Crystal	Space group	System	Method	Surface energy σ [J/m²]
LiHoCdP2	P2/m	(001) surface	ML-r²SCAN	0.6